Machine-learning estimates, not calculations

When WB(001) on a NdSe(100) substrate is calculated with ML-r2SCAN+rVV10, the work of separation per unit area is 2.11 J/m^2.
When Co2B(110) on a RbO(011) substrate is calculated with ML-r2SCAN+rVV10 (remark: this method failed a lab check: work of separation), the work of separation per unit area is 0.53 J/m^2.
We ran ML-r2SCAN+rVV10 on C2/m Ni3Sn4(100) on Fm-3m LuN(100) (remark: this method failed a lab check: work of separation) and found that its work of separation per unit area is 1.94 J/m^2.
When Im-3m W(110) on Pm-3m LaZn(110) is calculated with ML-r2SCAN+rVV10, the work of separation per unit area is 3.26 J/m^2.
When Au(110) on a ZnSnSb2(110) substrate is calculated with ML-r2SCAN+rVV10 (remark: this method failed a lab check: work of separation), the work of separation per unit area is 1.54 J/m^2.
We ran ML-r2SCAN+rVV10 on Ni(111) on a ScB2(0001) substrate and found that its work of separation per unit area is 5.42 J/m^2.
We ran ML-r2SCAN+rVV10 on Nb(100) on a Mo3Te4(10-11) substrate and found that its work of separation per unit area is 2.34 J/m^2.
We ran ML-r2SCAN+rVV10 on IrGe(011) on a Hf2Ge(101) substrate and found that its work of separation per unit area is 3.57 J/m^2.
When ScPt3(100) on a NdTe(100) substrate is calculated with ML-r2SCAN+rVV10, the work of separation per unit area is 2.6 J/m^2.
When SrTiO3(100) on a SrSe(100) substrate is calculated with ML-r2SCAN+rVV10, the work of separation per unit area is 0.71 J/m^2.
When MgGeAs2(110) on a CaO(100) substrate is calculated with ML-r2SCAN+rVV10, the work of separation per unit area is 0.51 J/m^2.
We ran ML-r2SCAN+rVV10 on ScB2(10-11) on a KErTe2(10-14) substrate (remark: this method failed a lab check: work of separation) and found that its work of separation per unit area is 1.08 J/m^2.
We ran ML-r2SCAN+rVV10 on Nb5B6(010) on a Ba2ZnAs2(010) substrate (remark: this method failed a lab check: work of separation) and found that its work of separation per unit area is 2.01 J/m^2.
We ran ML-r2SCAN+rVV10 on ScB12(111) on a W2C(010) substrate and found that its work of separation per unit area is 5.36 J/m^2.
We ran ML-r2SCAN+rVV10 on hexagonal Co(10-10) on a GdTaO4(010) substrate (remark: this method failed a lab check: work of separation) and found that its work of separation per unit area is 1.16 J/m^2.
We ran ML-r2SCAN+rVV10 on Ti3AlN(110) on a V3Sb(110) substrate and found that its work of separation per unit area is 5.46 J/m^2.
When Pd(111) on a ZnAl2O4(111) substrate is calculated with ML-r2SCAN+rVV10 (remark: this method failed a lab check: work of separation), the work of separation per unit area is 2.52 J/m^2.
We ran ML-r2SCAN+rVV10 on Ru(0001)/Sn-terminated orthorhombic perovskite-structured CaSnO3(010) (remark: this method failed a lab check: a work of adhesion's change between two substrates) and found that its interface separation energy is 2.34 J/m^2.
We ran ML-r2SCAN+rVV10 on Ni3Sn4(001) on a SiSe2(010) substrate (remark: this method failed a lab check: work of separation) and found that its work of separation per unit area is 0.46 J/m^2.
When PtCoO2(0001) on a CoAl(110) substrate is calculated with ML-r2SCAN+rVV10, the work of separation per unit area is 5.78 J/m^2.
We ran ML-r2SCAN+rVV10 on Ir3Si(001) on a ScPd3(110) substrate and found that its work of separation per unit area is 3.8 J/m^2.
We ran ML-r2SCAN+rVV10 on Ce(001) on ZrSi(111) (FeB structure) (remark: this method has passed no lab check, and failed one on pairs that react) and found that its interface separation energy is 2.66 J/m^2.
When WSi2(001) on a NaF(100) substrate is calculated with ML-r2SCAN+rVV10 (remark: this method failed a lab check: work of separation), the work of separation per unit area is 0.34 J/m^2.
We ran ML-r2SCAN+rVV10 on P-31m CaSb2O6(11-20) on P3121 Se(10-10) and found that its work of separation per unit area is 0.37 J/m^2.